Machine-learning estimates, not calculations

At the surrogate r2SCAN+rVV10 level, tetragonal FeNi(100) with an orthorhombic V6Si5(010) overlayer shows an ideal work of separation of 5.1 J/m².